These calculated values have been blurred a little, so none is exact.

The table lists the approximate r²SCAN+rVV10 with HSE06 band edges conduction band step from the substrate to the film for tetragonal BaSrTi2O6(110) [perovskite (100)]/cubic Ba2MgWO6(100) as about -0.2 eV.
We consider As on the Si site adjacent to P on the Si site (AsSi–PSi) in alpha-quartz silicon(IV) oxide (remark: the host may rearrange around As_Si–P_Si(0)), for which the approximate HSE06 association energy (isolated defects minus complex) for neutral defects is 4.1 eV.
The table lists the approximate HSE06 E_seg (relative to bulk Si0.75Ge0.25) for Se in place of Ge or Si at the interface of Si on Si0.75Ge0.25(001) (1.66×10¹⁴ per cm²) (remark: the alloy is an ordered stand-in) as about -0.07 eV.
For a Σ = 19 (116) tungsten grain boundary with a substitutional chlorine solute on the expanded site, the segregation energy normalised per defect expected from approximate r²SCAN (Ansatz, on a learned potential's structure, mesh ang: 24, spin orbit: True) is -3.33 eV.
